ML estimates for materials that may not exist (not calculations).

Formula & Space group & Theory & Result \\
\hline
MnHf₄ (121) & I4/m, no. 87 & ML-RPBE & DFT-RPBE adsorption energy E_ads of H -0.94 eV \\
PdRh₆Mo & P6̄m2, no. 187 & ML-DFT-r2SCAN & elastic shear modulus 116 GPa \\